Surrogate-model predictions

Pnnm CaBr2(110) on P3121 AlPO4(0001) by ML-estimated r2SCAN+rVV10 → ideal work of separation 1.06 J/m^2
BaF2(111) covered by Zr3Al3C5(0001) by ML-estimated r2SCAN+rVV10 (remark: this method failed a lab check: work of separation) → ideal work of separation 1.07 J/m^2
Tl(0001)/CaWO4(112) (scheelite structure) interface by ML-estimated r2SCAN+rVV10 (remark: this method failed a lab check: a work of adhesion's change between two substrates) → ideal work of separation 0.44 J/m^2
Pm-3m ThTe(111) on I4/mcm Hf2Ge(112) by ML-estimated r2SCAN+rVV10 → ideal work of separation 3.2 J/m^2